crystal  symmetry  system  method  remark  result
MgRuGa5  P4/mmm, No. 123  -  ML-r²SCAN  -  energy of formation -0.20 eV/atom
amorphous La7Se93  -  -  ML-r2SCAN with HSE06's shift  a learned potential made the glass; this method failed a lab check  estimated Tauc gap 1.44 eV
VRh in contact with AlGaSb2(001)  -  -  ML-r²SCAN  -  interface energy 0.19 J/m²
As2H15N3  P213  (221) surface  ML-r²SCAN  -  ionization energy 5.33 eV
MgTi5Ir6  Immm, No. 71  (001) surface plane  ML-r²SCAN  -  work function 4.17 eV
RuAu2In3  Cmcm, No. 63  (111) surface plane  ML-r²SCAN  -  work function 4.28 eV
InGaAs (In content 43.75%)–In0.1875Al0.8125As0.8125Sb0.1875 heterointerface, (001) orientation, at the in-plane lattice constant of InP  -  -  ML-HSE06 + SOC  this method failed a lab check  hole barrier from the first layer into the second 0.20 eV
YIrZnAl2  P4/mmm, No. 123  -  ML-r²SCAN  -  plasma frequency 4.12 eV
LaGa4FeRu2  Cm  -  ML-r2SCAN+rVV10  -  estimated band gap 0.00 eV
Cs3Y2CeS6  C2/m, No. 12  -  ML-r2SCAN+rVV10  -  mean electron mass 0.63 m_e
amorphous Ta0.78Ga0.09Ge0.08Zr0.05O2.345  -  -  ML-r2SCAN+rVV10  a learned potential made the glass  Young's modulus 90 GPa
Gd2S3O12  P-421m  -  ML-r²SCAN  -  shear modulus 30.3 GPa
Hf8N4O3  C2/m  -  ML-r²SCAN  -  energy of formation -2.06 eV/atom
Na2ZnSi5O12  P2/c, No. 13  point defect V_O  ML-r2SCAN with HSE06 band edges  further charges may be stable  transition level above valence band (0/-1) 5.72 eV
YScTe2  R-3m, No. 166  -  ML-HSE  -  estimated band gap 0.00 eV
β-(In0.125Ga0.875)2O3–β-(In0.25Ga0.75)2O3 heterointerface, (−201) orientation, at the in-plane lattice constant of β-AlIn0.25Ga0.75O3  -  -  an ML model of a dielectric-dependent hybrid + SOC  this method failed a lab check  hole barrier from the first layer into the second -0.20 eV